Surrogate-model predictions

When a complex of a Hf atom occupying a Ga site and interstitial Ga in wurtzite GaN [P63mc] is calculated with estimated HSE06 (remark: shallow levels aren't counted), the energy of the +4/+2 transition above the valence band top is 1.52 eV.
When B on Al's site next to La on Al's site in θ-Al2O3 is calculated with ML-predicted HSE06 (remark: shallow levels aren't counted), the location of ε(+2/+1) above the valence band edge is 0.2 eV.
When the first-neighbour pair formed by one O atom in an interstitial position and the Cu interstitial in monoclinic HfO2 is calculated with ML-estimated HSE06 (remark: shallow levels aren't counted), the location of ε(+3/+2) above the valence band edge is 0.64 eV.